Learned estimates of DFT results for real and hypothetical materials (not simulated directly)

When Ta3Sn on GaN (10-10) is calculated with ML-r²SCAN with HSE06 band edges (remark: this method failed a lab check), the barrier height Φ_Bn is 0.82 eV. We ran ML-r²SCAN with HSE06 band edges on Ta3B4 on ZnO (000-1) (remark: this method failed a lab check) and found that its barrier height Φ_Bn is 0.05 eV. When LaPb3 on SiGe (110) is calculated with ML-r²SCAN with HSE06 band edges (remark: this method failed a lab check), the barrier height Φ_Bn is 0.73 eV. When NbIr3 on 3C-SiC (100) is calculated with ML-r²SCAN with HSE06 band edges (remark: this method failed a lab check), the barrier height Φ_Bn is 0.76 eV.